Surrogate-model predictions (not simulated directly).

| Crystal | Symmetry | Functional | Result |
|---|---|---|---|
| NaY2NbO6 | C2/m | ML-r2SCAN | electronic permittivity 3.82 |
| PbSiO3 | R3 | ML-HSE06 | electronic permittivity 3.67 |
| NiPdWO6 | P312 | ML-r2SCAN | electronic permittivity by r2SCAN 8.01 |
| BeGe(BO3)2 | R-3 | ML-r2SCAN | electronic permittivity 3.35 |